Estimated by a model fitted to DFT

Crystal, Symmetry, System, Functional, Result
monoclinic HfO2, P21/c, 1NN complex of an extra Fe atom between lattice sites with an interstitial F atom, estimated HSE06, binding energy (positive if they attract) (between neutral defects) 2.9 eV
InGaZnO4, P2/m, "P replacing an O atom paired with the Zn vacancy, an ordered alloy", ML-HSE06, binding energy (positive if they attract) (P_O(+5) + v_Zn(0) → P_O–v_Zn(+5)) 5.48 eV
2H-MoS2, -, substitutional I on the S site next to the Sc-on-Mo substitution, ML-predicted HSE06, Fermi-level-dependent binding energy at mid-gap 1.1 eV
cubic BN, -, In_B-Li_i pair, surrogate HSE06, binding energy with the Fermi level at mid-gap 0.39 eV
monoclinic ZrO2, -, Ag on the Zr sublattice as a nearest neighbour of the O interstitial, ML-predicted HSE06, binding energy of the pair in charge state -3 0.5 eV
zinc-blende ZnSe, -, nickel on the zinc site paired with interstitial hydrogen, ML-predicted HSE06, binding energy of the pair in charge state -1 0.79 eV
wurtzite beryllium monoxide, #186, vanadium at an interstitial site paired with In on the Be site, ML-predicted HSE06, complex binding energy for (In_Be-vanadium_i)^{+3} formed from In_Be^{+1} + vanadium_i^{+2} (isolated defects minus complex) -1.28 eV
diamond-cubic Ge, Fd-3m, substitutional Mo on the Ge sublattice next to Sb replacing a Ge atom, estimated HSE06, binding energy (attraction positive) for Mo_Ge(+1) + Sb_Ge(+1) → Mo_Ge–Sb_Ge(+2) -0.14 eV